About these data: all values are estimated by a machine-learned model of the named method and are neither calculated nor measured. Some random noise has been added.

Surrogate HSE06 predicts the interstitial trapping energy (energy before capture minus energy after, neutral charge states throughout) for the vacancy-dopant cluster Ge4V in Si (Fd-3m) after capturing one Al atom in an interstitial position to be about 5.80 eV.
Our surrogate HSE06 estimate of the defect binding energy (pair and separate parts all uncharged, positive means bound) for SiGe with the Ba-on-Si substitution sitting right next to the Br-on-Ge substitution is about 3.7 eV.
The surrogate HSE06 functional places the incremental binding energy (separate cluster and interstitial minus the combined complex, all neutral) for an extra Li atom between lattice sites bound to a dopant-vacancy complex of composition Se2V in silicon at 1.6 eV.
With surrogate HSE06, the trap binding energy (last interstitial only, all species neutral, positive if trapped) for an interstitial H atom added to a vacant site bordered by three Te in substitutional positions in Si is about 2.3 eV.
Surrogate HSE06 binding energy (drop in energy from two distant neutral defects to one neutral pair) for a pair of adjacent defects in germanium comprising one S atom in an interstitial position and substitutional Re: about 1.43 eV.
The predicted binding energy of the added interstitial for interstitial vanadium added to a vacancy whose nearest neighbours include one Al in germanium (remark: all defects neutral), using surrogate HSE06, is 2.2 eV.
In the case of the 1NN complex of Cr at an interstitial site with the Li-on-Ge substitution in SiGe, ordered as zinc blende (the real alloy is random) (remark: all defects neutral), the pair binding energy from surrogate HSE06 is about 2.3 eV.
The surrogate HSE06 result for the complex binding energy (sum of the two neutral formation energies minus that of the neutral pair) of the nearest-neighbour configuration of one Fe atom in place of a host Ge atom and one Zr atom in an interstitial position in SiGe, ordered as zinc blende (the real alloy is random) is about 2.66 eV.
For the pairwise binding energy for a substitutional F atom and a substitutional W atom side by side in germanium (remark: all defects neutral), the surrogate HSE06 value is about 1.95 eV.
Method: surrogate HSE06; property: binding energy (separated minus paired, all defects neutral); structure: a single Cu atom replacing Ge as a nearest neighbour of Ni at an interstitial site in germanium; value: 1.4 eV.
The surrogate HSE06 result for the defect binding energy (pair and separate parts all uncharged, positive means bound) of the 1NN complex of the C_i defect with a substitutional Ni atom in silicon is 2.4 eV.
